At the ML-DFT-r2SCAN level, Ra7Li7Tl7SbAsO26 (Pc, monoclinic) shows an effective mass of electrons along the crystallographic c axis of 0.4 m0.
At the ML-DFT-r2SCAN level, SrNb2Ir2 (I4/mmm, tetragonal) (remark: probably metallic, and in good metals electrons carry most of the heat) shows a κL,min of 0.66 W m-1 K-1.
At the ML-r²SCAN+rVV10 shifted to the HSE06 gap level, K2LiAlAs2 (Cmce, orthorhombic) shows an index of refraction for c-polarized light (589 nm) of 2.9.
At the ML-DFT-r2SCAN level, Sc4NiZn2Ga (R-3m, rhombohedral) shows a solar absorptivity of the opaque material of 48 %.
According to ML-r²SCAN+rVV10, Ho3AlS6 (Cmc21) has a mean atomic volume of 22 A^3/atom.
At the ML-DFT-r2SCAN level, C18H19ClO2 (P2_1, monoclinic) shows a r²SCAN bandgap excluding SOC of 3.4 eV.
At the ML-DFT-HSE06 level, InGa3Te4Se2 (Pmmn, orthorhombic) shows a n_max − n_min of 0.16.
At the ML-DFT-r2SCAN level, Y2ScN3 (Fddd, orthorhombic) shows an atomisation energy per atom of 6.4 eV per atom.